A fitted model's guesses for real and hypothetical materials (not simulated directly).

When Au4VMo5 (P4/mmm) is calculated with ML-r²SCAN, the plasma energy is 4.90 eV.
When Be3As2 (P-4m2) is calculated with ML-r²SCAN, the estimated bandgap energy is 0.82 eV.
When LiMg(SO4)F (Imma) is calculated with ML-r2SCAN+U, the effective mass of a hole (m*h) is 5.6 m_e.
When In3Co5O12 (R3) is calculated with ML-r²SCAN, the estimated bandgap energy is 1.35 eV.
We ran ML-r2SCAN+U on the (110) surface of CrTiSbO6 (P42nm) and found that its VBM depth below vacuum is 6.81 eV.
When ScFe2OsC (Amm2) is calculated with ML-r²SCAN, the rigidity modulus is 88 GPa.
We ran ML-r2SCAN+rVV10 with HSE06 band edges on interstitial Ag in Na3Ag3As2 (R-3m) (remark: further charges may be stable) and found that its (+/0) CTL above the VBM is 0.93 eV.
When the Y3O4F (010) surface (Cc) (from the bulk band edges) is calculated with ML-r²SCAN, the VBM depth below vacuum is 5.46 eV.
We ran ML-r2SCAN+rVV10 with HSE06 band edges on SiC (111)B (F-43m)/SiC (111)A (F-43m), lattice match 3 and found that its ΔEv (film relative to the substrate) is -0.27 eV.
When a N dopant on an O site in Ba4Nb2WO12 (R3m) is calculated with ML-r2SCAN with HSE06 band edges (remark: further charges may be stable), the (0/-) CTL above the VBM is 1.50 eV.
When Ta2C/AlP (001) is calculated with ML-r2SCAN with HSE06 band edges (remark: this method failed a lab check), the electron barrier height is 0.47 eV.
We ran ML-r²SCAN on the Pd2HfO6 (010) surface (Pmn21) and found that its VBM depth below vacuum is 7.25 eV.
When rhombohedral NaN3 (01-12)/orthorhombic CoAsS (010) is calculated with ML-r2SCAN+rVV10 with HSE06 band edges, the ΔEv (NaN3 relative to CoAsS) is -1.03 eV.
When the interface between Sb3Sc and HfO2 is calculated with ML-r²SCAN (remark: a learned potential made the glass; this method failed a lab check), the metal gate effective work function is 3.74 eV.
When SbTa3O9 (P6322) is calculated with ML-r2SCANh (remark: without LO-TO splitting), the highest optical phonon frequency at Γ is 976 cm⁻¹.
We ran ML-r2SCAN+D3 on melt-quenched amorphous Si13As9Te24Se54 (remark: a learned potential made the glass) and found that its estimated E_gap (excl. tail states) is 1.47 eV.